Machine-learning estimates, not calculations

the CuBS₂(101) [I-42d]/CdP₂(100) [Pna2₁] interface was studied in estimated r²SCAN+rVV10, where its work of separation equals 0.98 J/m².
the Ta₂Ni(101) [I4/mcm]/MgSiN₂(100) [Pna2₁] interface was studied in estimated r²SCAN+rVV10 (remark: this method failed a lab check: work of separation), where its work of separation equals 2.94 J/m².
the Ti₃AlC(111) [Pm-3m]/V₆C₅(0001) [P3₁12] interface was studied in estimated r²SCAN+rVV10, where its work of separation equals 5.95 J/m².
Pbcn Mo2C(010) on Fm-3m Ir(111) was studied in estimated r²SCAN+rVV10, where its work of separation equals 5.35 J/m².
the BaMoO₃(100) [Pm-3m]/TaB(010) [Cmcm] interface was studied in estimated r²SCAN+rVV10, where its work of separation equals 3.65 J/m².
Within estimated r²SCAN+rVV10, Rh(111) on MgAl₂O₄(001) (remark: this method failed a lab check: a work of adhesion's change between two substrates) is found to have a work of separation of 1.13 J/m².
Cu(001) on Y-ended YB2(11−21) (aluminium diboride structure) was studied in estimated r²SCAN+rVV10 (remark: this method has passed no lab check, and failed one on pairs that react), where its work of separation equals 2.73 J/m².
the Fe₃Si(110) [Fm-3m]/NiTe₂(0001) [P-3m1] interface was studied in estimated r²SCAN+rVV10, where its work of separation equals 1.59 J/m².